Surrogate-model predictions

| formula | system | functional | binding energy for all-neutral constituents [eV] |
|---|---|---|---|
| 4H-SiC | complex of a F atom occupying a C site and a Zn atom occupying a Si site | ML-predicted HSE06 | 5.72 |